Rough figures, taken from calculations and perturbed at random.

For C_O in ferroelectric orthorhombic HfO2, the (+/2+) charge transition level above the VBM at the approximate r2SCAN meta-GGA level of theory is 2.47 eV.
For the (Sr_Hf–Sc_Hf) defect complex in HfO2 (Pca21), the (3-/-) charge transition level above the VBM expected from approximate HSE06 hybrid DFT is 1.90 eV.
Note on F_O in hexagonal La2O3: (-/+) charge transition level above the VBM with approximate PBE0 is about 5.48 eV.
For the (2-/-) charge transition level above the VBM for B on Mg's site next to Na on Mg's site in MgO (Fm-3m), the approximate PBE0 value is 7.2 eV.
The (2-/0) charge transition level above the VBM for the (O_F–La_Ca) defect complex in alpha-CaF2 (remark: the host may rearrange around La_Ca–O_F(-2)), according to approximate HSE06 hybrid DFT, is about 9.2 eV.
Next is the (Mg_Si–Mg_Si) defect complex in α-quartz SiO2 (remark: Mg_Si–Mg_Si can rearrange into a lower defect), where approximate PBE0 puts the (2-/-) charge transition level above the VBM at about 4.18 eV.
Evaluating the (0/+) charge transition level above the VBM for the (V_Si–Zr_Si) defect complex in alpha-quartz SiO2 (P3221) (remark: a lower state of Zr_Si–v_Si(+1) may be missing; Zr_Si–v_Si can rearrange into a lower defect) with approximate HSE06 hybrid DFT gives about 1.05 eV.
Within the approximate r2SCAN meta-GGA approximation, the (-/0) charge transition level above the VBM for As on Ga's site next to Mg on Ga's site in zinc-blende GaAs (F-43m) takes the value about 0.7 eV.
The approximate PBE0 result for the (+/2+) charge transition level above the VBM of the (Nb_Zr–Ga_Zr) defect complex in monoclinic ZrO2 (remark: the host may rearrange around Ga_Zr–Nb_Zr(+2)) is about 1.28 eV.
This section concerns the (V_Si–C_Si) defect complex in beta-Si3N4 (P63/m) (remark: the host may rearrange around C_Si–v_Si(-2); C_Si–v_Si(-4) may not be converged; C_Si–v_Si can rearrange into a lower defect), whose (4-/2-) charge transition level above the VBM in approximate HSE06 hybrid DFT is about 3.15 eV.
Modelling the (Si_B–Be_B) defect complex in hexagonal BN with approximate r2SCAN meta-GGA, one finds that the (0/+) charge transition level above the VBM is -0.20 eV.
[approximate r2SCAN meta-GGA] The (2-/-) charge transition level above the VBM for the (Ga_Si–Ga_Si) defect complex in zinc-blende Si0.5Ge0.5 (modeled as an ordered alloy) is about -0.1 eV.
Based on approximate r2SCAN meta-GGA, the (0/+) charge transition level above the VBM for Si on C's site next to Si on C's site in 4H-SiC (P63mc) is estimated at about 0.6 eV.
Entry for the (V_Sc–F_O) defect complex in cubic Sc2O3 (remark: the host may rearrange around F_O–v_Sc(+2); the host may rearrange around F_O–v_Sc(+1)): approximate HSE06 hybrid DFT (+/2+) charge transition level above the VBM = about 1.0 eV.
